| formula | symmetry | functional | predicted absorption onset energy minus bandgap [eV] |
|---|---|---|---|
| Ni6CuZn2F18 | I4/mmm | ML-r²SCAN shifted to the HSE06 gap | 0.606 |
| Sn8Ba17S32 | I-4 | ML-r²SCAN+rVV10 shifted to the HSE06 gap | 0.123 |
| Ca2S3O8 | P-1 | ML-r²SCAN+U shifted to the HSE06 gap | 0.078 |
| RaSi2 | C2/c | ML-r²SCAN+rVV10 shifted to the HSE06 gap | 0.243 |
| Ag2HgSiTe2S2 | C2 | ML-r²SCAN+rVV10 shifted to the HSE06 gap | 0.179 |
| Au16CuZn7O32 | P-1 | ML-r²SCAN shifted to the HSE06 gap | 0.414 |
| ScS2Br2 | C2/m | ML-r²SCAN+rVV10 shifted to the HSE06 gap | 0.217 |
| FeSrHgO2I2 | Cm | ML-r²SCAN+rVV10 shifted to the HSE06 gap | 0.199 |
| C11H17F5O5 | C2 | ML-r²SCAN+rVV10 shifted to the HSE06 gap | 0.163 |
| ZnBeS2 | Pmn21 | ML-r²SCAN shifted to the HSE06 gap | 0.653 |
| SnBaB6O4 | I4 | ML-r²SCAN shifted to the HSE06 gap | 0.589 |
| CsGeAsCl6 | P312 | ML-r²SCAN+rVV10 shifted to the HSE06 gap | 0.092 |